Output of a DFT surrogate for known or invented materials (not calculations):

At the ML-r²SCAN level, Ca6In2Zn [P-62m, #189] shows a bulk modulus of 28.6 GPa.